# ML estimates (not calculations)

[ML-DFT-r2SCAN] Zn3In2Sn3P8 in P-4m2: highest longitudinal piezoelectric charge constant d = 0.3 pC/N
[ML-r2SCAN+U] CuMgV4O12 in C2: separation between the lowest conduction band and the next one of the same spin = 0.95 eV
[ML-DFT-r2SCAN] MoPd9Al2 in C2/m: stiffness coefficient c33 = 260 GPa
[ML-DFT-r2SCAN] Mn2InN3 in No. 36: saturation magnetic polarisation J_s = 0.000 T
[ML-DFT-r2SCAN] YCo5P3 in No. 62: lattice vibrational free energy at 298 K = 16 meV atom⁻¹
[ML-DFT-r2SCAN] Mg(HCl2)2 in No. 70, at 300 K: cutoff frequency for 90% of the phonon heat transport = 128 1/cm
[ML-r2SCAN+rVV10] AcOAt in No. 166: conduction-band density-of-states effective mass = 1.15 m_e
[ML-r2SCAN+rVV10] Os (0001)/C (0001) (graphite type) interface (remark: this method failed a lab check): min(W_sep, 2γ_metal) = 0.61 J m⁻²